Surrogate-model predictions for known or invented materials.

| Crystal | Symmetry | System | Functional | Result |
|---|---|---|---|---|
| monoclinic Nb$_{2}$CuGe$_{2}$ | C2/m, No. 12 | (010)-oriented surface | ML-RPBE | adsorption energy of C by RPBE 1.73 eV |
| monoclinic Cd$_{2}$Ga$_{2}$S$_{5}$ | C2, No. 5 | (100)-oriented surface | an ML model of the study of adsorption in HSE06+D4 (starting from r2SCAN+rVV10's structures) | adsorption energy of S by HSE06+D4 0.52 eV |
| ZnIn2SnN4 | Pmn21 | (110) surface | ML-r2SCAN meta-GGA | adsorption energy of H by r2SCAN -1.12 eV |
| orthorhombic Mg$_{8}$Au$_{2}$In | Imm2, No. 44 | (010)-oriented surface | ML-RPBE | adsorption energy of S by RPBE -1.78 eV |
| Zr5CTe3 | Cmmm | (010) surface | an ML model of the study of adsorption in HSE06 (starting from r2SCAN's structures) | adsorption energy of O by HSE06 -1.58 eV |
| DyTaC2 | R-3m | (01-15) surface | an ML model of the study of adsorption in HSE06+D4 (starting from r2SCAN+rVV10's structures) | adsorption energy of H by HSE06+D4 -1.12 eV |
| tetragonal BaRhSnGe$_{2}$ | I4mm, No. 107 | (001)-oriented surface | ML-RPBE | adsorption energy of H by RPBE -0.07 eV |
| hexagonal Mo$_{2}$N$_{3}$ | P6$_{3}$/mmc, No. 194 | (20$\bar{2}$1)-oriented surface | ML-RPBE | adsorption energy of O by RPBE -0.32 eV |
| ScCo3 | P63/mmc | (10-11) surface | ML-BEEF-vdW, on RPBE's structures | adsorption energy of OH by BEEF-vdW -1.67 eV |
| trigonal PdCr$_{2}$H | P$\bar{3}$m1, No. 164 | (10$\bar{1}$0)-oriented surface | ML-RPBE | adsorption energy of S by RPBE -1.98 eV |
| trigonal Ir$_{5}$Pd$_{6}$Ni$_{4}$ | P$\bar{3}$m1, No. 164 | (10$\bar{1}$1)-oriented surface | ML-RPBE | adsorption energy of H by RPBE -0.41 eV |
| monoclinic Ir$_{10}$Cu$_{2}$Au$_{16}$Pt$_{12}$Cd$_{2}$Al$_{3}$ | Cm, No. 8 | (010)-oriented surface | ML-r2SCAN meta-GGA | adsorption energy of O by r2SCAN 2.00 eV |
| triclinic GeAs | P$\bar{1}$, No. 2 | (101)-oriented surface | an ML model of the study of adsorption in HSE06+D4 (starting from r2SCAN's structures) | adsorption energy of S by HSE06+D4 0.38 eV |
| orthorhombic BaPd$_{2}$Ga$_{5}$ | Immm, No. 71 | (010)-oriented surface | an ML model of the study of adsorption in HSE06 (starting from r2SCAN's structures) | adsorption energy of S by HSE06 -1.46 eV |
| monoclinic Ir$_{4}$Pd$_{2}$Ti | P2/m, No. 10 | (100)-oriented surface | ML-r2SCAN meta-GGA | adsorption energy of H by r2SCAN -0.56 eV |
| tetragonal TlLaMo$_{2}$O$_{8}$ | P4/nnc, No. 126 | (100)-oriented surface | an ML model of the study of adsorption in HSE06 (starting from r2SCAN's structures) | adsorption energy of S by HSE06 1.38 eV |